Machine-learning estimates, not calculations

[ML-r2SCAN+rVV10] 413 MAX phase AlTi4N3 (0001) on top of orthorhombic HfSi (001): work of separation = 3.7 J m-2
[ML-r2SCAN+rVV10] hexagonal Hf5Al3N (0001) on top of FeB-type ZrGe (001): work of separation = 3.23 J m-2
[ML-r2SCAN+rVV10] tetragonal Fe2B (101) on top of trigonal ZrS2 (0001) (remark: this method failed a lab check: work of separation): work of separation = 1.18 J m-2
[ML-r2SCAN+rVV10] orthorhombic Ta5B6 (010) on top of TiSi2 (010) [Cmcm]: work of separation = 4.47 J m-2
[ML-r2SCAN+rVV10] cubic TiN (100) on top of tetragonal ThOSe (001) (remark: this method failed a lab check: work of separation): work of separation = 0.89 J m-2
[ML-r2SCAN+rVV10] P63mc BeO(0001)B on Pbcm PbO(100): work of separation = 0.9 J m-2
[ML-r2SCAN+rVV10] CsCl-type ErMg (111) on top of γ-Ni (111): work of separation = 3.32 J m-2
[ML-r2SCAN+rVV10] Ti-terminated Ti3SiC2 (0001) (312 MAX structure)/Zn (0001) interface (remark: this method has passed no lab check, and failed one on pairs that react): work of separation = 3.41 J m-2
[ML-r2SCAN+rVV10] Pm-3m TmIn3(110) on P4/nmm InBi(001): work of separation = 1 J m-2
[ML-r2SCAN+rVV10] cubic RhSi (100) on top of C49 HfGe2 (010): work of separation = 2.76 J m-2
[ML-r2SCAN+rVV10] Fm-3m Xe(100) on Fd-3m C(111): work of separation = 0.38 J m-2
[ML-r2SCAN+rVV10] cubic TiC (100) on top of tetragonal Ba2CaWO6 (001) (remark: this method failed a lab check: work of separation): work of separation = 1.99 J m-2